interface of In0.125Al0.0625Ga0.8125As with InAs0.4375P0.5625 on GaAs(110)
functional: ML-HSE06 + SOC
remark: this method failed a lab check
electron barrier from the first layer into the second: -0.24 eV

β-Al0.75In0.25GaO3/β-Al0.5In0.25Ga1.25O3 on β-Al0.25Ga1.75O3(010)
functional: an ML model of a dielectric-dependent hybrid + SOC
remark: this method failed a lab check
electron barrier from the first layer into the second: -0.30 eV

orthorhombic Au2O3(010)/6H SiC(10-10) interface
functional: ML-r²SCAN+rVV10 with HSE06 band edges
valence offset (film less substrate): -0.19 eV

interface of AlAs0.6875Sb0.3125 with In0.3125Al0.6875As on InAs0.625P0.375(001)
functional: ML-HSE06 + SOC
remark: this method failed a lab check
electron barrier from the first layer into the second: -0.03 eV

ZrSiSe contact to PtTe2 monolayer
functional: ML-r²SCAN+rVV10
unrelaxed work of separation: 0.32 J/m²

cubic Ca-Rh-Pt-Sn compound Ca2Rh3PtSn4 in P-43m
functional: ML-r²SCAN
predicted band gap: 0.00 eV

a-HfO2 with a Ta3Ti overlayer
functional: ML-r²SCAN
remark: a learned potential made the glass
unrelaxed work of separation: 3.65 J/m²

amorphous Se60P20B20 oxide
functional: ML-r²SCAN with HSE06's shift
remark: a learned potential made the glass; this method failed a lab check
predicted Tauc gap: 4.52 eV